Throughout this document, values are a machine-learned model's estimates of what the named functional would produce, not calculations or measurements. Some random noise has been added.

With the estimated r2SCAN functional, the interface segregation energy (referenced to the dopant inside the semiconductor, negative if the best interface site attracts it) for a single Se atom replacing Si at the interface of SiGe(001) with an overlayer of Hf (remark: an idealized interface) works out to about -3.6 eV.
For the B_Si substitutional defect located at the Si(110)/GdSi2 boundary (remark: an idealized interface), the bulk-to-interface segregation energy expected from estimated r2SCAN is about -0.6 eV.
With exchange and correlation described by estimated r2SCAN, the best-site segregation energy for substitutional B placed at the Lu5Si3-on-Ge(001) interface (remark: an idealized interface) is -0.62 eV.
For substitutional Si at the junction of V3Pt and Ge(110) (remark: an idealized interface), estimated r2SCAN gives the interfacial dopant segregation energy as -0.1 eV.
In the estimated r2SCAN description of a single In atom replacing Ge located at the Ge(110)/Ag boundary (remark: an idealized interface), the segregation energy (energy change on moving the dopant from inside the semiconductor to its most stable interface site) is about -0.2 eV.
If estimated r2SCAN is used for one S atom in an interstitial position at the interface between EuSi2 and Si(110) (remark: an idealized interface), the resulting dopant segregation energy is -4.34 eV.
The estimated r2SCAN prediction for the interface segregation energy (lowest-energy interface site minus semiconductor bulk site) of Bi occupying one Ge site at the junction of Ni2Ge and Ge(001) (remark: an idealized interface) is -1.50 eV.
The estimated r2SCAN result for the interfacial segregation energy (energy at the preferred interface site, taking the semiconductor interior as zero) of one Fe atom in an interstitial position at the boundary between Si(001) and a film of amorphous Sc0.6La0.4O1.5 (remark: an idealized interface; a learned potential made the glass) is -0.21 eV.
Applied to the Ta3Au (relaxed from COD 1510309)/Si(110) heterointerface hosting one C atom in place of a host Si atom (remark: an idealized interface), estimated r2SCAN gives the solute segregation energy (energy with the dopant at its preferred interface site less that with it in the semiconductor) as -1.8 eV.
Within the estimated r2SCAN approximation, the interface segregation energy (referenced to the dopant inside the semiconductor, negative if the best interface site attracts it) for interstitial C at the buried interface of Nb5Si3-covered SiGe(001) (remark: an idealized interface) takes the value -3.5 eV.
The segregation energy per dopant atom obtained with estimated r2SCAN for the C-on-Si substitution placed at the amorphous Zn0.7Zr0.3O1.3-on-Si(001) interface (remark: an idealized interface; a learned potential made the glass) is about -1.15 eV.
Going by estimated r2SCAN, the interfacial segregation energy (energy at the preferred interface site, taking the semiconductor interior as zero) for the amorphous Dy0.9Si0.1O1.55/SiGe(001) heterointerface hosting the O interstitial (remark: an idealized interface; a learned potential made the glass) should be -0.9 eV.
